Estimates from a network trained on simulations for materials that may not exist.

Within ML-r2SCAN, tetragonal intermetallic LaY2Ag3 [P4/mmm, No. 123] is found to have an interband ε2 (0.75 eV) of 45.
Within ML-r2SCAN, a (10-14) slab of rhombohedral AgScTe2 (silver scandium telluride) [R-3m, No. 166] is found to have an estimated gap at face of 0.5 eV.
orthorhombic La6In3GePt12 [Pmn2_1, No. 31] was studied in ML-r2SCAN, where its reflectance (550 nm) equals 49 %.
Within ML-r2SCAN+rVV10, monoclinic Sr6RhN (strontium rhodium nitride) [C2/m, No. 12] is found to have an interband ε2 (1 eV) of 14.